crystal; space group; system; functional; energy to exchange two nearby atoms [eV]
La₄Co₃O₁₀; Cmce, No. 64; La/Co site exchange, charge: 0; ML-r²SCAN+U; 4.37
Li₃GdNb₄Al₄Ir₄; F4̄3m, No. 216; Nb/Ir site exchange, charge: 0; ML-DFT (r2SCAN); 2.39